Machine-learning estimates for real and hypothetical materials (not calculations):

Compound & Symmetry & System & Functional & Electron affinity χ [eV] \\
\hline
(101̄1) rhombohedral FeYTe₃ surface & R3̄c & from the bulk band edges & ML-r2SCAN+U & 4.83 \\
Sr5As3F & P63/mcm & (10-11) surface, from the bulk band edges & ML-r2SCAN+rVV10 & 1.82 \\
(001) monoclinic Mo₂Nb₂O₁₁ surface & C2/m & from the bulk band edges & ML-HSE06 & 6.27 \\
(112̄0) rhombohedral YCaO₂F surface & R3m & from the bulk band edges & ML-r2SCAN & 0.22 \\